# Predictions of a model fitted to DFT for known or invented materials

ML-HSE06 + SOC gives In0.3125Al0.1875Ga0.5N/Al0.0625Ga0.9375N on In0.0625Al0.9375N(10−10) (remark: this method failed a lab check) a conduction band discontinuity ΔE_c (positive if higher in Al₀.₀₆₂₅Ga₀.₉₃₇₅N) of 0.70 eV.
ML-r²SCAN+rVV10 predicts that Ag2HgSiO4 (I-42m) (at 300 K) has an isotopically pure κ_ph of 0.73 W m⁻¹ K⁻¹.
ML-r²SCAN gives dilute-limit Cu incorporation in Mo a dissolution energy from the elemental solute of 1.12 eV.
ML-r²SCAN with HSE06 band edges gives Rh on SiGe(110) (remark: this method failed a lab check) an electron barrier height of 0.77 eV.
ML-r²SCAN+rVV10 gives In₁₃.₅Sn₁₃.₅Zn₉.₆Mg₃.₂O₆₀.₂ glass (remark: a learned potential made the glass) a modulus of elasticity in tension of 114 GPa.
ML-HSE06 + SOC gives GaN/InₓGa₁₋ₓN (x = 0.1875), coherently strained to (0001)-oriented In₀.₁₈₇₅Ga₀.₈₁₂₅N (remark: this method failed a lab check) a valence band discontinuity ΔE_v (positive if higher in GaN) of -0.06 eV.
ML-r²SCAN predicts that the (10-14) surface of Pu2In (P63/mmc) has a surface energy of 0.96 J/m2.
ML-r²SCAN gives HoZrZn₂SnGe (#160) a ρ(300 K) of 33.3 uOhm cm.